Estimates, from a fitted model

Columns: ML-estimated linear thermal expansion coefficient [10⁻⁶ K⁻¹]; ML-estimated atomic volume [Å³]
Mg₃.₃₁₅₅Yb₀.₁₇₄₅Sc₀.₀₁Sb₂ is 21.1, 26
Dy₀.₁Sc₀.₉BO₃ is 4.3, 10.5
La₂SiH₂O₆ is 10.3, 12.0
Cd0.9Mn0.1PdF6 is 18.8, 13.3
CaCu₃Ti₃.₄Fe₀.₆O₁₂ is 9.5, 10.1
NbHfF₆ is 1.0, 17.3
PdF is 14.2, 13.5
Sr₀.₀₆Ca₁.₉₄CoO₃ is 13.2, 12.9
Ga₂SrGeS₆ is 10.8, 22
GaTi₄N₃ [P6₃/mmc] is 9.6, 11.3
Tl₂₄Si₁₃₆ is 6.1, 21
Ba₀.₇₈Ca₀.₂₂CO₃ is 21.8, 14.2
HfN₂ (hafnium dinitride) is 5.6, 9.9
V₅La₂Si [I4/mcm] is 8.5, 18.8
CsB6 is 8.9, 11.6
Sn₀.₉₆Y₀.₀₄O₂ is 4.1, 11.9